Within ML-r2SCAN+U+rVV10, PuCr<sub>2</sub>O<sub>8</sub> (space group Cm, #8) is found to have an electron effective mass of 10.7 m_e.
Within ML-r2SCAN+rVV10, C<sub>10</sub>H<sub>14</sub>CoN<sub>8</sub>O<sub>2</sub> (space group C2/m, #12) is found to have an electron effective mass of 21.7 m_e.
Mn<sub>4</sub>LiO<sub>8</sub> (space group C2/m, #12) was studied in ML-r2SCAN+U, where its electron effective mass equals 1.89 m_e.
Within ML-r2SCAN+U, In<sub>2</sub>Al<sub>3</sub>NbP<sub>6</sub>O<sub>24</sub> (space group P1, #1) is found to have an electron effective mass of 18.4 m_e.
Within ML-r2SCAN+rVV10, ordered K<sub>3</sub>Ta<sub>0.5</sub>Nb<sub>0.5</sub>O<sub>4</sub> (space group R3m, #160) is found to have an electron effective mass of 0.65 m_e.
Within ML-r2SCAN, ordered Zr<sub>1.5</sub>Ti<sub>0.5</sub>Ni<sub>2</sub>BiSb (space group P2/c, #13) is found to have an electron effective mass of 0.85 m_e.
Within ML-r2SCAN+rVV10, without spin-orbit coupling, over all directions, SnCdCs<sub>2</sub>Se<sub>4</sub> (space group I-42m, #121) is found to have an electron effective mass of 0.41 m_e.
Within ML-r2SCAN, Ra3In4O9 (space group R-3m) is found to have an electron effective mass of 0.233 m_e.
Within ML-r2SCAN+rVV10, UMgSr<sub>2</sub>O<sub>6</sub> (space group P2<sub>1</sub>/c, #14) is found to have an electron effective mass of 37 m_e.
ordered K<sub>0.5</sub>Rb<sub>0.5</sub>BC<sub>3</sub>F<sub>5</sub> (space group P4mm, #99) was studied in ML-r2SCAN, where its electron effective mass equals 2.32 m_e.
Within ML-r2SCAN+U, Ag<sub>2</sub>Mn<sub>2</sub>FeAs<sub>3</sub>O<sub>12</sub> (space group C2, #5) is found to have an electron effective mass of 6.1 m_e.
CaMgZr2N4 (space group Cmcm) was studied in ML-r2SCAN, where its electron effective mass equals 0.50 m_e.
Within ML-r2SCAN+rVV10, C<sub>5</sub>H<sub>5</sub>BrFN (space group Pca2<sub>1</sub>, #29) is found to have an electron effective mass of 4.4 m_e.
Within ML-r2SCAN+U, ordered Ba<sub>0.5</sub>Ca<sub>0.5</sub>Sb<sub>3</sub>O<sub>8</sub> (space group C2/c, #15) is found to have an electron effective mass of 0.50 m_e.
Ni2Cr3P6TeO24 (space group R3) was studied in ML-r2SCAN+U, where its electron effective mass equals 10.6 m_e.
CsRb(O2)2 (space group C2/m) was studied in ML-r2SCAN, where its electron effective mass equals 4.5 m_e.
Sn<sub>2</sub>MnIn<sub>2</sub>S<sub>6</sub> (space group C2/m, #12) was studied in ML-r2SCAN, where its electron effective mass equals 0.42 m_e.
Within ML-r2SCAN+rVV10, B12H13BrGe2O (space group Pmn21) is found to have an electron effective mass of 2.62 m_e.
Within ML-r2SCAN, ZrPdS<sub>2</sub> (space group P3m1, #156) is found to have an electron effective mass of 1.01 m_e.
RbKCs<sub>4</sub>H<sub>6</sub> (space group I4/mmm, #139) was studied in ML-r2SCAN+rVV10, where its electron effective mass equals 0.52 m_e.
Within ML-r2SCAN+rVV10, C8H6Ba2O6S3 (space group P21/m) is found to have an electron effective mass of 3.5 m_e.
Within ML-r2SCAN+rVV10, Pu<sub>2</sub>Fr<sub>4</sub>HBr<sub>10</sub>Cl (space group I4mm, #107) is found to have an electron effective mass of 28 m_e.
Within ML-r2SCAN+U, Li4MoO5 (space group Cc) is found to have an electron effective mass of 5.8 m_e.
Mn<sub>5</sub>Na<sub>4</sub>O<sub>12</sub> (space group C2, #5) was studied in ML-r2SCAN, where its electron effective mass equals 4.3 m_e.